At the ML-DFT-r2SCAN level, Hf2ON2 (P1) (remark: without LO-TO splitting) shows a highest zone-center phonon of 785 cm-1.

At the ML-r2SCAN+rVV10 level, Sn6Bi8Sb9Se12 (Immm) (remark: without LO-TO splitting) shows a highest zone-center phonon of 177 cm-1.

At the ML-DFT-r2SCAN level, PaV3Sb6 (R3) (remark: without LO-TO splitting) shows a highest zone-center phonon of 230 cm-1.

At the ML-r2SCAN+rVV10 level, trigonal AuCoCuSe₃ (P3̄m1) (remark: without LO-TO splitting) shows a highest zone-center phonon of 299 cm-1.

At the ML-PBEsol+U level, orthorhombic MgBaO₂ (Cmcm) (remark: without LO-TO splitting) shows a highest zone-center phonon of 598 cm-1.

At the ML-DFT-r2SCAN level, monoclinic Cd₃Se₂S (Cc) (remark: without LO-TO splitting) shows a highest zone-center phonon of 270 cm-1.

According to ML-DFT-r2SCAN, orthorhombic Co₁₅Al₆Si₁₁ (Cmme) (remark: without LO-TO splitting) has a highest zone-center phonon of 499 cm-1.

At the ML-DFT-HSE06 level, Rb2GeO3 (Cmcm) (remark: without LO-TO splitting) shows a highest zone-center phonon of 833 cm-1.

According to ML-DFT-r2SCAN, monoclinic La₂LiSbO₆ (P2₁/c) (remark: without LO-TO splitting) has a highest zone-center phonon of 662 cm-1.

According to ML-DFT-r2SCAN, orthorhombic MgAs₂ (Cmce) (remark: without LO-TO splitting) has a highest zone-center phonon of 287 cm-1.

At the ML-DFT-r2SCAN level, monoclinic NbSm₃O₇ (P2₁/c) (remark: without LO-TO splitting) shows a highest zone-center phonon of 822 cm-1.

According to ML-DFT-r2SCAN, CaSeF (Cmce) (remark: without LO-TO splitting) has a highest zone-center phonon of 352 cm-1.

According to ML-PBEsol+U, trigonal RhLaSbO₆ (P312) (remark: without LO-TO splitting) has a highest zone-center phonon of 672 cm-1.

According to ML-r2SCAN+U, orthorhombic NiCu₈Ca₇O₁₆ (Amm2) (remark: without LO-TO splitting) has a highest zone-center phonon of 658 cm-1.

According to ML-r2SCAN+U, triclinic SrCaMnP₂O₈ (P1̄) (remark: without LO-TO splitting) has a highest zone-center phonon of 1129 cm-1.

According to ML-DFT-r2SCAN, triclinic SnTaP₃O₁₂ (P1) (remark: without LO-TO splitting) has a highest zone-center phonon of 1273 cm-1.

According to ML-r2SCANh, monoclinic Na₃BrCl₂ (C2/c) (remark: without LO-TO splitting) has a highest zone-center phonon of 228 cm-1.

At the ML-r2SCAN+rVV10 level, Ga2SiS5 (R-3m) (remark: without LO-TO splitting) shows a highest zone-center phonon of 483 cm-1.

According to ML-DFT-r2SCAN, perovskite ZrLaO₂N (remark: without LO-TO splitting) has a highest zone-center phonon of 776 cm-1.

According to ML-r2SCAN+U, Cs2KPu3O12 (R-3m) (remark: without LO-TO splitting) has a highest zone-center phonon of 814 cm-1.

According to ML-r2SCAN+rVV10, CsCa2Ga4GeTe10 (P1) (remark: without LO-TO splitting) has a highest zone-center phonon of 250 cm-1.

At the ML-r2SCAN+rVV10 level, monoclinic Y₂₄Si₃GeAs₈S₁₂ (C2/m) (remark: without LO-TO splitting) shows a highest zone-center phonon of 317 cm-1.

At the ML-PBE0 level, GaAsO3 (Pnma) (remark: without LO-TO splitting) shows a highest zone-center phonon of 728 cm-1.

According to ML-r2SCAN+rVV10, monoclinic MgHPSe₃ (Cc) (remark: without LO-TO splitting) has a highest zone-center phonon of 1854 cm-1.